Crystal, Space group, Method, Second-order elastic constant C44 [GPa]
Zn2AgPt9, No. 123, ML-r2SCAN, 87
Sc2YTbF12, No. 148, ML-r2SCAN, 32
Zr5InCd2, No. 139, ML-r²SCAN+rVV10, 67
Bi4Sn2Ni3Y3, No. 12, ML-r2SCAN, 37
Sn2Sc12Sb4Te7As7, No. 3, ML-r²SCAN+rVV10, 38
ZnLa8Si2, No. 12, ML-r2SCAN, 22
SrGaRh, P-3, ML-r²SCAN+rVV10, 24
InMnAcO5, No. 55, ML-r²SCAN+U, 71
RhNi3Y2Ge4, No. 115, ML-r2SCAN, 74
MoRuS2O8, No. 2, ML-r2SCAN, 43
AlNi7Ca2P3, No. 119, ML-r2SCAN, 81
Sc2TiPd4Sb4, C2, ML-r2SCAN, 47